Calculated results with some random noise added

formula; space group; system; method; remark; result
polar orthorhombic HfO2; -; V_O-V_O complex; approximate HSE06; -; binding energy (positive if they attract) (v_O(0) + v_O(+1) → v_O–v_O(+1)) 0.26 eV
4H-SiC; -; complex of a B atom occupying a C site and an extra, interstitial C atom; approximate HSE06; B_C–C_i(+1) has rearranged away from the named sites; pair binding energy at total charge +1 3.31 eV
HfZrO4; Pc; F on O's site next to Si on Hf's site, an ordered alloy; approximate HSE06; "some electrons of F_O–Si_Hf(-2) may be the host's own; some electrons of Si_Hf(-2) may be the host's own"; energy lowering upon pairing, F_O(0) + Si_Hf(-2) → F_O–Si_Hf(-2) 0.58 eV